Al0.47Si0.41Y0.12Ox glass; an ML model of a learned potential; density 2.9 g/cm³
cubic Ge(100) with a hexagonal CdS(10-10) overlayer; ML-r2SCAN+rVV10 with HSE06 band edges; valence offset (film less substrate) -1.8 eV
MgPd on 3C-SiC(110); ML-r2SCAN with HSE06 band edges (remark: this method failed a lab check); electron barrier 0.7 eV
CuZn(110) on LaGaO3(100) (orthorhombic perovskite structure); ML-r2SCAN+rVV10 with HSE06 band edges; electron barrier 2.0 eV